A fitted model's guesses for real and hypothetical materials (not simulated directly)

(131)-oriented Hf4N6Ti surface in C2/m by ML-r²SCAN → electron work function 2.54 eV
B0.6Si0.4O0.406N0.863 glass by ML-r²SCAN (remark: a learned potential made the glass) → zero-frequency dielectric constant 5.74
amorphous ZrO2–crystalline ScZrN2 interface, with 4.5 O/nm² at the interface by ML-r²SCAN (remark: a learned potential made the glass) → unrelaxed work of separation 5.39 J/m^2
junction between La0.5Bi0.5LuO3 and La0.5Y0.5ScO3, coherently strained to (001)-oriented PrScO3 by an ML model of a dielectric-dependent hybrid + SOC (remark: this method failed a lab check) → band offset CBM(second layer) − CBM(first layer) 1.44 eV